These calculated values have been blurred a little, so none is exact

{"compound": "monoclinic hafnium(IV) oxide", "system": "yttrium atom occupying a hafnium lattice site complexed with a silicon atom occupying a hafnium lattice site (Y_Hf–Si_Hf)", "method": "approximate HSE06", "transition level ε(0/-1) measured from the VBM [eV]": 1.1}
{"compound": "wurtzite AlN", "space_group": "P63mc", "system": "C on N's site next to Y on Al's site", "method": "approximate HSE06", "remark": "C_N–Y_Al(+4) may not be converged", "transition level ε(+4/+3) measured from the VBM [eV]": 0.32}
{"compound": "hafnium zirconate", "space_group": "Pc", "system": "aluminum atom occupying a hafnium lattice site complexed with an aluminum atom occupying a hafnium lattice site (Al_Hf–Al_Hf), an ordered alloy", "method": "approximate HSE06", "remark": "the host may rearrange around Al_Hf–Al_Hf(0)", "transition level ε(0/-2) measured from the VBM [eV]": 1.77}
{"compound": "hexagonal lanthanum sesquioxide", "space_group": "P-3m1", "system": "native oxygen interstitial complexed with a silicon atom occupying a lanthanum lattice site (O_i–Si_La)", "method": "approximate HSE06", "transition level ε(+3/+2) measured from the VBM [eV]": 0.48}